# Estimates from a network trained on simulations for real and hypothetical materials (not simulated directly)

CuO4RbSm2 (P-1, #2), 300 K by ML-r2SCAN → lattice thermal conductivity κ_pure of isotopically pure material 4 W/m·K
PdSiTi (F-43m, #216), temperature: 300 by ML-r2SCAN → isotopically pure average lattice thermal conductivity at 300 K (r2SCAN, BTE) 34 W/m·K
As32Be15Si16Ti (I-4, #82), temperature: 300 by ML-r2SCAN → isotopically pure average lattice thermal conductivity at 300 K (r2SCAN, BTE) 66 W/m·K
FeO6SeY (P-31c, #163), 300 K by ML-r2SCAN+U → lattice thermal conductivity κ_pure of isotopically pure material 9 W/m·K